| Formula | Space group | System | Functional | Remark | Result |
|---|---|---|---|---|---|
| PdTi4 | P-1 | - | ML-r²SCAN | - | dip position in the reflection spectrum 421 nm |
| orthorhombic ScZr₃Ir₂ | Pmc2₁ | - | ML-r²SCAN | - | interband contribution to ε2 at 0.5 eV 57 |
| C21H19Ga | P1 | - | ML-r2SCAN+rVV10 | - | CB1–CB2 separation 0.13 eV |
| cubic Ge₅S₆ | F-43m | missing S atom, growth conditions giving the lowest defect formation energy | ML-r2SCAN+rVV10 with HSE06 band edges | further charges may be stable | formation energy (charge -1, Fermi level at VBM) 2.37 eV |
| orthorhombic Ba₂SrF₆ | Immm | - | ML-HSE | - | predicted minimum direct band gap with spin-orbit coupling 8.54 eV |
| TaMo2Fe3 | P4/mmm | - | ML-r²SCAN | - | imaginary dielectric function ε2(633 nm) 26.6 |
| Pb (111)/corundum-structured In₂O₃ (01−12) interface | - | - | ML-r2SCAN+rVV10 | this method failed a lab check | contact angle 1 ° |
| monoclinic LiTlTeO₂F₄ | C2/m | - | ML-r2SCAN shifted to the HSE06 gap | - | photon energy hν at the 10 per micron onset of direct absorption 5.12 eV |